{"formula": "amorphous GeSiSeS (atomic ratio Ge:Si:Se:S = 25:4:24:47)", "xc": "an ML model of a learned potential", "specific mass [g/cm3]": 2.75}
{"formula": "amorphous Al–Si–Ta–O (15.5 at.% Al, 10.3 at.% Si, 8.6 at.% Ta and 65.5 at.% O)", "xc": "an ML model of a learned potential", "specific mass [g/cm3]": 3.89}
{"formula": "amorphous Si54Mg46 oxide", "xc": "an ML model of a learned potential", "specific mass [g/cm3]": 2.56}
{"formula": "amorphous Si44La31Sc25 oxide", "xc": "an ML model of a learned potential", "specific mass [g/cm3]": 4.13}
{"formula": "amorphous Ge19Si12Sb10Se40S19", "xc": "an ML model of a learned potential", "specific mass [g/cm3]": 3.79}
{"formula": "amorphous Al–Si–O (20.2 at.% Al, 16.5 at.% Si and 63.3 at.% O)", "xc": "an ML model of a learned potential", "specific mass [g/cm3]": 2.53}
{"formula": "amorphous Si50Ta41Al9 oxynitride with 11% N", "xc": "an ML model of a learned potential", "specific mass [g/cm3]": 4.40}
{"formula": "amorphous Si–Y–Sc–La–O–N (22.8 at.% Si, 6.1 at.% Y, 5.3 at.% Sc, 3.8 at.% La, 49 at.% O and 13 at.% N)", "xc": "an ML model of a learned potential", "specific mass [g/cm3]": 3.63}
{"formula": "amorphous Si–Sr–Al–O (25 at.% Si, 6.5 at.% Sr, 4.7 at.% Al and 63.7 at.% O)", "xc": "an ML model of a learned potential", "specific mass [g/cm3]": 2.71}
{"formula": "amorphous GaGeTeSe (atomic ratio Ga:Ge:Te:Se = 16:40:11:33)", "xc": "an ML model of a learned potential", "specific mass [g/cm3]": 4.87}
{"formula": "amorphous Si75Sr25 oxynitride with 35% N", "xc": "an ML model of a learned potential", "specific mass [g/cm3]": 3.16}
{"formula": "amorphous Si58Sc35Ta7 oxynitride with 8% N", "xc": "an ML model of a learned potential", "specific mass [g/cm3]": 3.21}
{"formula": "amorphous As oxynitride with 11% N", "xc": "an ML model of a learned potential", "specific mass [g/cm3]": 3.73}
{"formula": "amorphous Se15Sb6Te79", "xc": "an ML model of a learned potential", "specific mass [g/cm3]": 5.74}
{"formula": "amorphous Te80Y20 oxide", "xc": "an ML model of a learned potential", "specific mass [g/cm3]": 4.72}
{"formula": "amorphous GeAsSbTeSe (atomic ratio Ge:As:Sb:Te:Se = 12:27:9:40:12)", "xc": "an ML model of a learned potential", "specific mass [g/cm3]": 5.16}
{"formula": "amorphous Si63Sc37 oxynitride with 40% N", "xc": "an ML model of a learned potential", "specific mass [g/cm3]": 3.10}
{"formula": "amorphous GeSiSbTeSe (atomic ratio Ge:Si:Sb:Te:Se = 41:6:4:8:41)", "xc": "an ML model of a learned potential", "specific mass [g/cm3]": 4.62}
{"formula": "amorphous Si–Sr–O (22.2 at.% Si, 16.7 at.% Sr and 61.1 at.% O)", "xc": "an ML model of a learned potential", "specific mass [g/cm3]": 3.36}
{"formula": "amorphous GeSiS (atomic ratio Ge:Si:S = 24:8:68)", "xc": "an ML model of a learned potential", "specific mass [g/cm3]": 2.15}
{"formula": "amorphous Si–Y–Sr–O–N (28 at.% Si, 6 at.% Y, 3.8 at.% Sr, 49.2 at.% O and 13.1 at.% N)", "xc": "an ML model of a learned potential", "specific mass [g/cm3]": 3.16}
{"formula": "amorphous GaSiAsSb (atomic ratio Ga:Si:As:Sb = 18:44:20:18)", "xc": "an ML model of a learned potential", "specific mass [g/cm3]": 4.51}
{"formula": "amorphous GeAsTeSe (atomic ratio Ge:As:Te:Se = 15:36:45:4)", "xc": "an ML model of a learned potential", "specific mass [g/cm3]": 5.08}
{"formula": "amorphous Te97Al3 oxynitride with 23% N", "xc": "an ML model of a learned potential", "specific mass [g/cm3]": 4.70}